Estimates, from a fitted model

# ML-estimated band-gap energy [eV]; ML-estimated elastic modulus [GPa]; ML-estimated Debye characteristic temperature [K]
Ga$_{1.92}$Al$_{0.08}$O$_{3}$ (C2/m) = 4.95 220 570
Mg$_{2}$SiS$_{4}$ (I$\bar{4}$2m) = 4.24 80 420
AgAsH$_{4}$O$_{5}$ (P2$_{1}$/m) = 3.77 33 270
Mn3Pd2O9 = 0.81 170 450
TmLa$_{4}$BrO$_{7}$ = 5.05 120 340
Nd$_{4}$Si$_{3}$Se$_{12}$ = 1.98 61 230
Y$_{2}$K$_{3}$I$_{9}$ = 3.61 16 120
Ag$_{2}$ZrF$_{2}$S$_{2}$O$_{6}$ (Cmce) = 3.50 40 240
GdVSe2O = 0.55 110 270
CaS$_{0.92}$O$_{0.08}$ = 4.47 100 430
NaSc(SO3)2 = 5.65 55 390
Mg$_{2}$NBr = 3.70 130 450
Ag$_{2}$Cs$_{2}$GeO$_{4}$ = 2.95 32 170
ZnTe0.98Se0.02 = 2.23 61 230
Ag$_{2}$K$_{0.85}$Na$_{0.15}$PS$_{4}$ = 2.91 38 220
SnS$_{0.03}$Se$_{0.97}$ = 0.87 46 190
Zn$_{0.29}$Mn$_{2.71}$O$_{4}$ = 2.27 150 490
Li$_{2}$KSb = 1.49 37 270
LiSiB$_{14}$ = 2.30 390 1200
KSi$_{4}$H$_{4}$IN$_{2}$O$_{3}$ = 5.06 31 280
Ba$_{0.1}$Zn$_{0.9}$Se = 2.54 68 250
Cs2Hg3(GeO4)2 = 3.06 46 180
BiBa$_{3}$S = 0.65 44 160
Cu$_{3}$Ti$_{4}$CaS$_{12}$ = 0.35 90 360